# Output of a DFT surrogate (not simulated directly)

- B6 O15 Sc4 [C2/c]: ML-r2SCAN shifted to the HSE06 gap threshold energy for direct absorption of 10 per micrometer 6.52 eV
- Be1 In4 O13 W2 [P212121]: ML-DFT-r2SCAN dimensionless Fröhlich hole–phonon coupling constant 7.1
- Cu3 Mg4 Ni1 O11 Te1 [P-3c1]: ML-r2SCAN+U shifted to the HSE06 gap optical constant n at 589 nm 2.09
- Gd2GeO5 [C2/c], neutral Ge vacancy, Ge-rich: ML-DFT-r2SCAN change in total magnetization 0.06 μB
- Ba1 Be3 O4 [P-62c]: ML-DFT-r2SCAN widest phononic band gap 9 cm-1
- Ba5 Br2 N4 Zr1 [R-3m]: ML-DFT-r2SCAN phonon contribution to the Helmholtz free energy (T = 200 K) 3.5 meV atom⁻¹
- Ca1 S2 Zn1 [Pna21]: ML-DFT-r2SCAN predicted lowest direct bandgap 3.24 eV
- As4 Sr1 Ta2 [Cc]: ML-DFT-r2SCAN absolute hydrostatic piezoelectric constant dh 7.97 pC/N